Rough figures, taken from calculations and perturbed at random.

Question: For Bi2Se3 on WS2 (remark: this method failed a lab check: barrier for holes), what is the Ev(WS2) - Ev(Bi2Se3) in approximate r2SCAN+rVV10 with HSE06 band edges? Answer: -0.05 eV.
In this work, the Ev(PtSe2) - Ev(phosphorene) for a bilayer with phosphorene on top of PtSe2 (remark: this method failed a lab check: barrier for holes) at the approximate r2SCAN+rVV10 with HSE06 band edges level is -0.4 eV.
The approximate r2SCAN+rVV10 with HSE06 band edges functional places the Ev(MoTe2) - Ev(YOI) for a bilayer with YOI on top of MoTe2 (remark: this method failed a lab check: barrier for holes) at about 1.9 eV.
Approximate r2SCAN+rVV10 with HSE06 band edges | a bilayer with Mo0.75W0.25Te2 on top of WSe2 (remark: this method failed a lab check: barrier for holes) | Ev(WSe2) - Ev(Mo0.75W0.25Te2) | -0.22 eV
Based on approximate r2SCAN+rVV10 with HSE06 band edges, the Ev(Ca(OH)2) - Ev(AlOCl) for AlOCl on Ca(OH)2 (remark: this method failed a lab check: barrier for holes) is estimated at about 2.83 eV.
Applied to a bilayer with ZrNBr on top of BiI3 (remark: this method failed a lab check: barrier for holes), approximate r2SCAN+rVV10 with HSE06 band edges gives the Ev(BiI3) - Ev(ZrNBr) as about 0.34 eV.
For a bilayer with SnSe2 on top of Bi2Te3 (remark: this method failed a lab check: barrier for holes), the Ev(Bi2Te3) - Ev(SnSe2) expected from approximate r2SCAN+rVV10 with HSE06 band edges is 0.4 eV.
